At the ML-r²SCAN+rVV10 with HSE06 band edges level, the Pnma PtSi(101)/Ia-3 In2O3(110) interface (remark: this method failed a lab check) shows a φBn of -0.14 eV. According to ML-r²SCAN, amorphous Fe44Ta15B33P8 (remark: a learned potential made the glass) has a gravimetric density of 9.09 g/cm³. At the ML-DD-RSH-CAM level, the Ga vacancy in Ga4SnAs2Se (I-42m) (remark: further charges may be stable) shows an acceptor level (0/−) above Ev of 0.30 eV. According to ML-r²SCAN, a MoN/c-BN(001) stack has an interfacial energy σ of -0.91 J/m2. According to ML-r²SCAN+rVV10, ordered Cs1.5Na1.5BaAgAs4 (Pm) has an effective mass of holes of 0.79 m0. At the ML-r²SCAN+rVV10 level, Cs2Ta2Sb6PtO16 (P2_1/m) shows a CBM effective mass of 0.98 m0. At the ML-r²SCAN level, MgZrO3 (R-3) shows a static εr of 15.5. According to ML-r²SCAN+U, SrSc2NbBr4F8 (Cm) has a compression modulus of 30.2 GPa.